Values estimated by a neural network

When the (100) face of Mo15Os8Ti5W4 (I4132) is calculated with ML-r2SCAN, the surface energy is 3.22 J/m2.
When Be3Ga2N5Y (R3m) is calculated with ML-r2SCAN+rVV10, the mean lattice thermal conductivity with one isotope of each element at 300 K by the Boltzmann equation in r2SCAN is 19.2 W/(m K).
We ran ML-r2SCAN+rVV10 on a-Ge-Te-Ta (29 at.% Te and 2 at.% Ta, balance Ge) (remark: a learned potential made the glass) and found that its Young's modulus is 48.3 GPa.
We ran ML-HSE06 on the F_Np defect in AgCrNpS4 (Imma) (remark: further charges may be stable) and found that its transition level above valence band (+1/0) is 0.41 eV.